formula & space group & theory & electron effective mass m* [m_e] \\
\hline
monoclinic Cs$_4$EuMg$_2$FeF$_{12}$ & C2, No. 5 & ML-DFT-r2SCAN & 5.6 \\
hexagonal Ca$_2$CdF$_6$ & P$\bar{6}$2m, No. 189 & ML-r2SCAN+rVV10 & 0.62 \\